Q: What does ML-r2SCAN+rVV10 give for amorphous B2O3/Al2O3-doped SiO2 (10.7 mol% B2O3 and 7.7 mol% Al2O3) (remark: a learned potential made the glass)?
A: The formation energy per atom is -2.91 eV per atom.

Q: What does ML-r2SCAN+rVV10 give for a-Sn0.63Si0.37O2 (remark: a learned potential made the glass)?
A: The formation energy per atom is -2.13 eV per atom.

Task: estimate the ML-r2SCAN+rVV10 result for a-C–H (75 at.% C and 25 at.% H, 2.656 g/cm3) (remark: a learned potential made the glass).
Answer: formation energy per atom 0.40 eV per atom

Q: What does ML-r2SCAN+rVV10 give for amorphous Ag37Sn7Se56 (remark: a learned potential made the glass)?
A: The formation energy per atom is -0.10 eV per atom.

Q: What does ML-r2SCAN+rVV10 give for a-Si0.39Al0.36Y0.25OxNy (N/(N+O) = 0.47) (remark: a learned potential made the glass)?
A: The formation energy per atom is -2.36 eV per atom.

Q: What does ML-r2SCAN+rVV10 give for a-Ga19Ge29Te52 (remark: a learned potential made the glass)?
A: The formation energy per atom is -0.09 eV per atom.

Task: estimate the ML-r2SCAN+rVV10 result for a-Ge10In11Se79 (remark: a learned potential made the glass).
Answer: formation energy per atom -0.17 eV per atom

Q: What does ML-r2SCAN+rVV10 give for a-Ge34Sb30Te36 (remark: a learned potential made the glass)?
A: The formation energy per atom is 0.09 eV per atom.

Q: What does ML-r2SCAN+rVV10 give for a-Sb35Si26Te39 (remark: a learned potential made the glass)?
A: The formation energy per atom is 0.08 eV per atom.

Q: What does ML-r2SCAN+rVV10 give for a-S58Sn11Te31 (remark: a learned potential made the glass)?
A: The formation energy per atom is -0.05 eV per atom.

Task: estimate the ML-r2SCAN+rVV10 result for amorphous Ti64Ba26La10 oxide (remark: a learned potential made the glass).
Answer: formation energy per atom -3.43 eV per atom

Q: What does ML-r2SCAN+rVV10 give for amorphous B70Sb14Ta11P5 oxide (remark: a learned potential made the glass)?
A: The formation energy per atom is -2.42 eV per atom.

Q: What does ML-r2SCAN+rVV10 give for amorphous TeO2/Ga2O3/In2O3-doped MgO (12.4 mol% TeO2, 8.4 mol% Ga2O3 and 3.9 mol% In2O3) (remark: a learned potential made the glass)?
A: The formation energy per atom is -2.47 eV per atom.

Q: What does ML-r2SCAN+rVV10 give for a-Y0.8Si0.2O1.6 (remark: a learned potential made the glass)?
A: The formation energy per atom is -3.69 eV per atom.

Q: What does ML-r2SCAN+rVV10 give for amorphous In42Sn32Sb19B7 oxide (remark: a learned potential made the glass)?
A: The formation energy per atom is -1.79 eV per atom.

Task: estimate the ML-r2SCAN+rVV10 result for a-Ge9Sb29Se62 (remark: a learned potential made the glass).
Answer: formation energy per atom -0.19 eV per atom

Q: What does ML-r2SCAN+rVV10 give for a-Si0.76Y0.24OxNy (N/(N+O) = 0.59) (remark: a learned potential made the glass)?
A: The formation energy per atom is -2.02 eV per atom.

Q: What does ML-r2SCAN+rVV10 give for a-Ti0.85P0.15O2.075 (remark: a learned potential made the glass)?
A: The formation energy per atom is -3.15 eV per atom.

Q: What does ML-r2SCAN+rVV10 give for Sb6Y94 metallic glass (remark: a learned potential made the glass)?
A: The formation energy per atom is -0.06 eV per atom.

Task: estimate the ML-r2SCAN+rVV10 result for a-Al0.48Zr0.27Si0.25OxNy (N/(N+O) = 0.66) (remark: a learned potential made the glass).
Answer: formation energy per atom -1.98 eV per atom

Task: estimate the ML-r2SCAN+rVV10 result for a-ZnO-SnO2-GeO2 (27 mol% SnO2 and 17 mol% GeO2, balance ZnO) (remark: a learned potential made the glass).
Answer: formation energy per atom -1.67 eV per atom

Q: What does ML-r²SCAN give for Fe44Mg40Zr16 metallic glass (remark: a learned potential made the glass)?
A: The formation energy per atom is 0.14 eV per atom.

Q: What does ML-r2SCAN+rVV10 give for amorphous B56Al44 oxide (remark: a learned potential made the glass)?
A: The formation energy per atom is -2.80 eV per atom.

Q: What does ML-r²SCAN give for amorphous Co48B35Ti13Sc4 (remark: a learned potential made the glass)?
A: The formation energy per atom is -0.23 eV per atom.